Estimated by a model fitted to DFT

- Pnma Pt2Ge3(001) on R-3m KHoS2(0001): ML-predicted r2SCAN+rVV10 (remark: this method failed a lab check: work of separation) ideal work of separation (W_sep) 0.33 J m⁻²
- film of Sb2TeSe2(0001) [R3m] on SrMg2N2(10-11) [P-3m1]: ML-predicted r2SCAN+rVV10 ideal work of separation (W_sep) 0.46 J m⁻²
- film of Ta2N(11-2-1) [P-31m] on NbGa3(101) [I4/mmm]: ML-predicted r2SCAN+rVV10 ideal work of separation (W_sep) 3.66 J m⁻²
- film of YB4(100) [P4/mbm] on PdSi(101) [Pnma]: ML-predicted r2SCAN+rVV10 ideal work of separation (W_sep) 2.49 J m⁻²
- P63/mmc Dy(10-10) on Cmcm CaTi2O4(021): ML-predicted r2SCAN+rVV10 ideal work of separation (W_sep) 3.14 J m⁻²
- film of Ti5Si4(001) [P4_12_12] on VNi3(001) [I4/mmm]: ML-predicted r2SCAN+rVV10 ideal work of separation (W_sep) 4.41 J m⁻²
- Fm-3m Al(100) on Pa-3 RuSe2(100): ML-predicted r2SCAN+rVV10 (remark: this method failed a lab check: work of separation) ideal work of separation (W_sep) 1.47 J m⁻²
- film of LaLuO3(001) [Pnma] on GaSb(110) [F-43m]: ML-predicted r2SCAN+rVV10 ideal work of separation (W_sep) 1.27 J m⁻²
- P4/mbm Hf3Ge2(110) on P63/mmc Co(10-10): ML-predicted r2SCAN+rVV10 ideal work of separation (W_sep) 4.06 J m⁻²
- P63/mmc Be(10-10) on P63/mmc Ru(0001): ML-predicted r2SCAN+rVV10 ideal work of separation (W_sep) 5 J m⁻²
- Ga(010)/tungsten carbide-type TaN(10−10): ML-predicted r2SCAN+rVV10 (remark: this method has passed no lab check, and failed one on pairs that react) separation work 1.39 J m⁻²
- film of LaMg(100) [Pm-3m] on LaCuO3(10-14) [R-3c]: ML-predicted r2SCAN+rVV10 ideal work of separation (W_sep) 5.73 J m⁻²